Learned estimates of DFT results for materials that may not exist (not calculations)

When the CaTiO3/CaHf0.5Ti0.5O3 interface, strained to CaTiO3 (001) is calculated with an ML model of a dielectric-dependent hybrid with spin–orbit coupling (remark: this method failed a lab check), the valence-band edge of the first layer above that of the second layer is 0.3 eV.

When the LaInO3/Ba0.5Ca0.5TiO3 interface, strained to PbZrO3 (001) is calculated with an ML model of a dielectric-dependent hybrid with spin–orbit coupling (remark: this method failed a lab check), the valence-band edge of the first layer above that of the second layer is -0.2 eV.